# Surrogate-model predictions for possibly hypothetical materials (not simulated directly)

ML-DFT-r2SCAN run on In6RhYb2 (Cmce, No. 64) finished: formation energy = -0.52 eV/atom
ML-DFT-r2SCAN run on FrLiS31Zn32 (I-4m2, No. 119) finished: formation energy = -0.93 eV/atom
ML-DFT-r2SCAN run on B2Ca7 (R-3, No. 148), B/Ca site exchange, charge: 0 finished: energy to exchange two nearby atoms = 2.83 eV
ML-DFT-r2SCAN run on Ge4Zr5 (P1, No. 1) finished: formation energy = -0.87 eV/atom
ML-DFT-r2SCAN run on C5DyInMn2Tb (C2/m, No. 12) finished: shear modulus = 67 GPa
ML-DFT-HSE06 run on CsBa2Nb3O10 (P4/mmm) finished: estimated band gap = 2.81 eV
ML-r2SCAN+rVV10 run on amorphous In60Ca31P9 oxide (remark: a learned potential made the glass) finished: formation energy = -2.28 eV/atom
ML-DFT-r2SCAN run on BiNi2ZrS4 (P-42m) (remark: without LO-TO splitting) finished: highest zone-center phonon frequency = 359 cm-1
ML-DFT-r2SCAN run on Rh4GaSn3 (Imm2) finished: shear modulus = 61 GPa
ML-DFT-r2SCAN run on Ge2In2Y5(110) (Cmce, No. 64) finished: work function = 3.47 eV
ML-DFT-r2SCAN run on Al2GeO7Sr2 (P21, No. 4), temperature: 300 finished: mean lattice thermal conductivity with one isotope of each element at 300 K by the Boltzmann equation in r2SCAN = 3.6 W/(m K)
ML-DFT-r2SCAN run on CoPd2B2C (I4/mmm), (110) surface finished: surface energy = 1.24 J/m2
ML-BEEF-vdW, on RPBE's structures run on Nb7O32PV8(3-11) (P1, No. 1) finished: adsorption energy of H by BEEF-vdW = -0.21 eV
ML-DFT-r2SCAN run on Al2Mg9Pt2Ti2Zr2 (P4/nmm, No. 129) finished: estimated band gap = 0.00 eV
ML-DFT-r2SCAN run on N4ScTi4 (P2/c, No. 13) finished: estimated band gap = 0.00 eV
ML-r2SCAN, quasi-harmonic to first order run on MnRuSb (P3m1, No. 156) finished: mean linear thermal expansion at 300 K by r2SCAN = 12.0 10⁻⁶/K
ML-r2SCAN with hybrid band edges run on GaN–Hf0.7Y0.3O1.13N0.48 interface (remark: a learned potential made the glass; this method failed a lab check) finished: electron barrier = 1.16 eV
ML-G0W0 with spin-orbit coupling run on Br3HgLi (P42/n, No. 86) finished: estimated band gap = 4.10 eV
ML-DFT-r2SCAN run on AlAu2Zr (Fm-3m, No. 225) finished: plasma frequency = 5.89 eV
ML-r2SCAN+rVV10 run on glassy Ge21Se54Te25 (remark: a learned potential made the glass) finished: Young's modulus = 15.3 GPa
ML-r2SCAN+rVV10 run on GePb2S4 (P41212, No. 92) finished: shear modulus = 13.9 GPa
ML-HSE06 + SOC run on AlSb/In0.5Al0.5As0.5Sb0.5 heterostructure on a (001) InP substrate (remark: this method failed a lab check) finished: hole barrier from the first layer into the second = 0.13 eV
ML-r2SCAN+rVV10 with HSE06 band edges run on 1L SnSe2 contacted by Ag(110) (remark: this method failed a lab check) finished: electron barrier = 0.02 eV
ML-r2SCAN+rVV10 with HSE06 band edges run on 1L WSSe (S side down) contacted by Cu(111) (remark: this method failed a lab check) finished: electron barrier = 0.43 eV